Neural-network predictions for known or invented materials (not simulated directly):

We ran an ML model of a dielectric-dependent hybrid with spin–orbit coupling on the Ca<sub>x</sub>Pb<sub>1−x</sub>HfO<sub>3</sub> (x = 0.5)/Sr<sub>x</sub>Pb<sub>1−x</sub>HfO<sub>3</sub> (x = 0.5) heterojunction grown on Ba<sub>0.5</sub>Ca<sub>0.5</sub>ZrO<sub>3</sub>(001) (remark: this method failed a lab check) and found that its hole barrier from the first layer into the second is 0.20 eV. We ran ML-r2SCAN+rVV10 on Ir(001) on MoC(10−10) (tungsten carbide structure) (remark: this method failed a lab check) and found that its work of separation is 5.70 J/m². When amorphous Si59La33Sc8 oxynitride with 20% N is calculated with an ML model of a learned potential, the density is 4.12 g/cm³. When the Al<sub>x</sub>Ga<sub>1−x</sub>Sb (x = 0.5)/Al<sub>x</sub>Ga<sub>1−x</sub>Sb (x = 0.125) heterojunction grown on In<sub>0.25</sub>Ga<sub>0.75</sub>Sb(001) is calculated with ML-HSE06 with spin–orbit coupling (remark: this method failed a lab check), the hole barrier from the first layer into the second is -0.19 eV. We ran ML-r2SCAN meta-GGA on Ta<sub>2</sub>NbTe<sub>6</sub> in C2/m, no. 12 (remark: without LO-TO splitting) and found that its highest zone-center phonon is 228 cm⁻¹. When AgS<sub>3</sub> glass is calculated with ML-r2SCAN+rVV10 (remark: a learned potential made the glass), the density is 3.91 g/cm³. We ran ML-HSE06 hybrid DFT on antisite N on the Si sublattice in BeSiN<sub>2</sub> (beryllium silicon nitride) in Pna2<sub>1</sub>, no. 33 (remark: further charges may be stable) and found that its transition level above valence band (+1/0) is 2.60 eV. We ran ML-r2SCAN meta-GGA on Mo as a dilute alloying solute in fcc copper and found that its heat of solution from its element is 2.04 eV. We ran ML-r2SCAN meta-GGA on the (0001) face of FeNiCu<sub>2</sub> in R3m, no. 160 and found that its surface energy is 1.70 J/m². We ran ML-r2SCAN meta-GGA on the (100) face of Ge<sub>5</sub>Se<sub>2</sub>S<sub>8</sub> in I-4, no. 82 and found that its ionization energy is 6.04 eV. When HoGaBr<sub>6</sub> in C2/m, no. 12 is calculated with ML-r2SCAN meta-GGA, the electronic permittivity by r2SCAN is 3.35. We ran ML-r2SCAN meta-GGA on HfO<sub>2</sub> covered by crystalline W<sub>3</sub>MoN<sub>4</sub> (remark: a learned potential made the glass) and found that its unrelaxed work of separation is 1.74 J/m². We ran ML-r2SCAN+rVV10 on HgTeBSe<sub>3</sub> in P-1, no. 2 and found that its hole mass is 0.83 m_e. We ran ML-r2SCAN meta-GGA on Na<sub>3</sub>Nb<sub>3</sub>Cu<sub>4</sub>Ge<sub>11</sub>Te<sub>19</sub> in Pnma, no. 62 and found that its shear modulus is 17.4 GPa. We ran ML-r2SCAN meta-GGA on amorphous Ge8In9S83 (remark: a learned potential made the glass) and found that its static dielectric constant is 7.39. When ITZO glass (Sn:Zn:In = 50:30:20) is calculated with ML-r2SCAN meta-GGA (remark: a learned potential made the glass), the static dielectric constant is 15.0. We ran ML-r2SCAN meta-GGA on tantalum potassium oxide glass (Ta<sub>0.95</sub>K<sub>0.05</sub>O<sub>2.4</sub>) (remark: a learned potential made the glass) and found that its static dielectric constant is 19.0. When the (10-11) face of LuPdSn in P-62m, no. 189 is calculated with ML-r2SCAN meta-GGA, the work function is 3.66 eV. We ran ML-r2SCAN meta-GGA on Ag2GeO3 in P212121 and found that its mean lattice thermal conductivity with one isotope of each element at 300 K by the Boltzmann equation in r2SCAN is 1.38 W/(m K). We ran ML-r2SCAN+rVV10 with HSE06 band edges on the Ta(111)/WSSe monolayer (S side down) junction (remark: this method failed a lab check) and found that its electron barrier is 0.69 eV. We ran ML-r2SCAN+rVV10 on Cu<sub>3</sub>Au(111) in contact with Ta-terminated Ta<sub>2</sub>B(001) (CuAl2 structure) (remark: this method failed a lab check) and found that its work of separation is 4.07 J/m². When a neutral S monovacancy in BaCoS<sub>2</sub> in Cmcm, no. 63 (S-rich limit) is calculated with ML-r2SCANh, the formation energy is 3.38 eV. We ran ML-r2SCAN meta-GGA on CsAlTiO<sub>4</sub> in F-43m, no. 216 (temperature: 300) and found that its mean lattice thermal conductivity with one isotope of each element at 300 K by the Boltzmann equation in r2SCAN is 2.64 W/(m K). When Ca2NiWO6 in Pnma (at 300 K) is calculated with ML-r2SCAN+U, the isotopically pure lattice thermal conductivity is 4.7 W/(m K). We ran ML-r2SCAN meta-GGA on a ZrAl<sub>3</sub>/AlGaN<sub>2</sub>(0001) Schottky junction and found that its interface energy is 0.83 J/m². We ran ML-r2SCAN+rVV10 on the K<sub>2</sub>Se(111) (Fm-3m)/La(0001) (P6<sub>3</sub>/mmc) interface (remark: this method failed a lab check) and found that its work of separation is 0.55 J/m². When HfSiO<sub>4</sub> covered by crystalline NbC is calculated with ML-r2SCAN meta-GGA (remark: a learned potential made the glass; this method failed a lab check), the effective work function is 4.38 eV. We ran ML-r2SCAN with HSE06 band edges on GdSi on c-BN(001) (remark: this method failed a lab check; 4f levels left out) and found that its electron barrier is 3.34 eV. When Tb<sub>3</sub>TaNb<sub>2</sub>C<sub>6</sub> in P6<sub>3</sub>/mmc, no. 194 is calculated with ML-r2SCAN meta-GGA, the shear modulus is 142 GPa. We ran ML-r2SCAN+rVV10 on a bilayer of LuOBr (remark: this method failed a lab check) and found that its work of separation is 0.272 J/m². When the YGaO<sub>3</sub>/KNbO<sub>3</sub> heterojunction grown on Na<sub>0.5</sub>Ag<sub>0.5</sub>SbO<sub>3</sub>(001) is calculated with an ML model of a dielectric-dependent hybrid with spin–orbit coupling (remark: this method failed a lab check), the hole barrier from the first layer into the second is -0.19 eV. When In<sub>2</sub>Pt<sub>3</sub> in I4/mmm, no. 139 is calculated with ML-r2SCAN, quasi-harmonic to first order, the mean linear thermal expansion at 300 K by r2SCAN is 11.7 10⁻⁶/K.